Learned estimates of DFT results for possibly hypothetical materials:

Crystal & Space group & Theory & Effective electron mass in the c direction [mₑ] \\
\hline
GaCsCl$_4$ & No. 52 & ML-r2SCAN+rVV10 & 0.59 \\
Ac3MgAlS7 & P63 & ML-DFT-r2SCAN & 0.66 \\